Machine-learning estimates, not calculations

bulk 2H-MoS2, As_S substitution next to Ga in place of one Mo atom by ML-estimated HSE06 → reaction energy gain for As_S(0) + Ga_Mo(0) + h⁺ → As_S–Ga_Mo(+1) 0.93 eV
polar orthorhombic HfO2 (Pca21), complex of B at a Hf site and an Y_Hf substitution by ML-estimated HSE06 → binding energy (positive if they attract) (B_Hf(-1) + Y_Hf(-1) → B_Hf–Y_Hf(-2)) 0.23 eV